Approximate values from a learned model for real and hypothetical materials

Calculations on Na3CdBiO (sodium cadmium bismuth oxide) (Cmcm, no. 63) with ML-r²SCAN+rVV10 yield a predicted Eg of 0.00 eV.
With ML-r2SCAN, we obtain for Co13H12Ni6U3Y (P-3m1, no. 164) a B0 of 160 GPa.
With ML-r2SCAN, we obtain for BeGeO2Sc2 (P63mc, no. 186) an elastic shear modulus of 82 GPa.
With ML-r²SCAN with HSE06 band edges, we obtain for HfZn2 on a 4H-SiC(0001) substrate (remark: this method failed a lab check) an n-SBH of 0.99 eV.